Estimates, from a fitted model

Columns: ML-estimated band gap [electronvolts]; ML-estimated Debye temperature θ_D [K]; ML-estimated room-temperature thermal conductivity [W/(cm K)]; ML-estimated tensile modulus [gigapascals]
Gd₂RuCrO₆ 1.06, 430, 0.0395, 190
PtO4F5Cl 2.78, 190, 0.0176, 22
Cd₀.₅In₂.₂₅Ag₀.₂₅S₀.₁₅Te₃.₈₅ 0.79, 160, 0.0079, 36
H6C2SeSCl1.98Br0.02 3.24, 210, 0.0127, 13
Cd₀.₇₅Mg₀.₂₅Se 2.28, 190, 0.0323, 42
Li₂SiS₃ 4.18, 380, 0.0429, 46
Hg₀.₃Cd₀.₇I₂ 2.83, 110, 0.00487, 19
Rb₀.₉K₀.₁MoO₅PCl 1.99, 280, 0.0236, 42
DyAl₃S₆ 2.90, 340, 0.0146, 76
Ge0.32Sr0.68Se 2.06, 230, 0.0097, 59
Tm2NbPO8 4.61, 440, 0.0329, 170
KSbSe₂O₇ 4.32, 280, 0.0204, 49
K2PbBr6 2.24, 120, 0.00478, 15
As₁.₉₂Sb₀.₀₈O₃ 3.80, 250, 0.0177, 36
NaSm₀.₃Y₀.₇P₂S₆ 2.76, 250, 0.0096, 41
Ba₂Re₆Se₁₁ 0.86, 170, 0.0121, 53